Estimates from a network trained on simulations for possibly hypothetical materials

Fm-3m Ag(111) on P63mc PbI2(0001) [4H polytype] / ML-r2SCAN+rVV10 / smallest cross-interface atomic separation: 3.10 Å
yttrium metaphosphate (YP3O9) (C2221), (010) face, from the bulk band edges / ML-r²SCAN / EA: 3.83 eV
Co(0001) bonded to Si-terminated CoSi(111) (FeSi type) / ML-r2SCAN+rVV10 / interlayer distance at the interface: 1.48 Å
Pt9Zr2Sr (R-3m) / ML-r²SCAN / C12: 151 GPa
AuPd4Y2Ge3 (P-4m2) / ML-r²SCAN / SOC-corrected cohesive energy: 4.70 eV atom⁻¹
Al2CS (I41md), evaluated at temperature T = 300 K / ML-r²SCAN / lattice thermal conductivity at a crystallite size of 100 nm: 25.0 W m-1 K-1
Y4NiIn3 (Pmm2) / ML-r²SCAN / imaginary part of the dielectric constant at a wavelength of 633 nm: 13.8
WPb2F8 (P-1) / ML-r2SCAN+U+rVV10 / vib. free energy (200 K): 18.2 meV per atom